1. Zn₄Se₃O (P4̄3m): ML-r2SCAN maximum thickness-mode electromechanical coupling coefficient k_t² 0.39 %
2. B5C3N (P63mc): ML-r2SCAN maximum thickness-mode electromechanical coupling coefficient k_t² 0.63 %
3. Ag₂AlYS₄ (P2): ML-r2SCAN maximum thickness-mode electromechanical coupling coefficient k_t² 1.38 %
4. KTbGeSe₄ (P2₁): ML-r²SCAN+rVV10 and r²SCAN maximum thickness-mode electromechanical coupling coefficient k_t² 0.86 %
5. K₂Mg₃Be₃Zn₂F₁₈ (P2): ML-r2SCAN maximum thickness-mode electromechanical coupling coefficient k_t² 0.21 %
6. Ag2InLuS4 (I-4): ML-r2SCAN maximum thickness-mode electromechanical coupling coefficient k_t² 1.49 %
7. Ca2HoTaO6 (Pc): ML-r2SCAN maximum thickness-mode electromechanical coupling coefficient k_t² 0.68 %
8. La₄CdOSe₆ (P6₃mc): ML-r²SCAN and HSE06 maximum thickness-mode electromechanical coupling coefficient k_t² 1.24 %
9. K₂O₂ (P6̄2m): ML-r²SCAN+rVV10 and r²SCAN maximum thickness-mode electromechanical coupling coefficient k_t² 0.53 %
10. SiPN₃ (P2₁): ML-r2SCAN maximum thickness-mode electromechanical coupling coefficient k_t² 0.92 %
11. AgBTe₂ (Pna2₁): ML-r2SCAN maximum thickness-mode electromechanical coupling coefficient k_t² 0.27 %
12. Er3AlS6 (Cmc21): ML-r2SCAN maximum thickness-mode electromechanical coupling coefficient k_t² 0.13 %
13. Ba₂MgAs₂ (Cmc2₁): ML-r²SCAN+rVV10 and r²SCAN maximum thickness-mode electromechanical coupling coefficient k_t² 2.03 %
14. YNbSeO₅(SeO₃) (Pca2₁): ML-r2SCAN maximum thickness-mode electromechanical coupling coefficient k_t² 2.53 %
15. BiLiSe2 (R3m): ML-r²SCAN+rVV10 and r²SCAN maximum thickness-mode electromechanical coupling coefficient k_t² 6.42 %
16. Tl₃PtF₇ (Cm): ML-r2SCAN maximum thickness-mode electromechanical coupling coefficient k_t² 5.78 %
17. Ra₆Sr₈FeH₃₀ (Pna2₁): ML-r2SCAN maximum thickness-mode electromechanical coupling coefficient k_t² 0.59 %
18. Ag2Ga2Se3S (C2): ML-r2SCAN maximum thickness-mode electromechanical coupling coefficient k_t² 0.86 %
19. PdMnLa₄O₈ (F4̄3m): ML-r²SCAN+U and HSE06 maximum thickness-mode electromechanical coupling coefficient k_t² 0.37 %
20. AgZn₂AlS₄ (I4̄2m): ML-r2SCAN maximum thickness-mode electromechanical coupling coefficient k_t² 0.55 %
21. RbZnSb (P6̄m2): ML-r2SCAN maximum thickness-mode electromechanical coupling coefficient k_t² 0.10 %
22. Ca₄Zn₃H₁₄ (P6̄2m): ML-r2SCAN maximum thickness-mode electromechanical coupling coefficient k_t² 1.86 %
23. Ni₂Mn₃O₈ (Pmn2₁): ML-r²SCAN+U and PBEsol+U maximum thickness-mode electromechanical coupling coefficient k_t² 0.21 %
24. ZnPbFe4O8 (F-43m): ML-r²SCAN+U and HSE06 maximum thickness-mode electromechanical coupling coefficient k_t² 0.28 %